Estimated by a model fitted to DFT

ML-estimated HSE gives a N–Cu defect pair (N_O–Cu_i) in low quartz (SiO2) (remark: shallow levels aren't counted) a (2−/0) charge transition level below the CBM of 0.8 eV.

ML-HSE predicts that B on Hf's site next to Mo on Hf's site in monoclinic HfO2 in P21/c (remark: shallow levels aren't counted) has a (−/0) charge transition level below the CBM of 2.09 eV.

estimated HSE predicts that an O–Sn defect pair (OZn–SnGa) in InGaZnO4 in P2/m (chemically ordered alloy) (remark: shallow levels aren't counted) has a (0/+) charge transition level below the CBM of 0.55 eV.

surrogate HSE gives an Al–K defect pair (Al_Zn–K_i) in cubic ZnS (remark: shallow levels aren't counted) a (0/2+) charge transition level below the CBM of 0.69 eV.

estimated HSE gives an Al–K defect pair (AlZr–KHf) in HfZrO4 in Pc (chemically ordered alloy) (remark: shallow levels aren't counted) a (−/0) charge transition level below the CBM of 4.28 eV.

surrogate HSE gives Ga on Zr's site next to interstitial C in monoclinic ZrO2 in P21/c (remark: shallow levels aren't counted) a (−/0) charge transition level below the CBM of 1.77 eV.

ML-predicted HSE predicts that a Mg–Ta defect pair (MgAl–TaAl) in w-AlN (remark: shallow levels aren't counted) has a (0/+) charge transition level below the CBM of 1.55 eV.

surrogate HSE predicts that As on O's site next to Y on In's site in bixbyite In2O3 in Ia-3 (remark: shallow levels aren't counted) has a (+/3+) charge transition level below the CBM of 0.93 eV.

surrogate HSE predicts that a Hf–K defect pair (HfMg–KMg) in periclase (MgO) (remark: shallow levels aren't counted) has a (−/0) charge transition level below the CBM of 0.44 eV.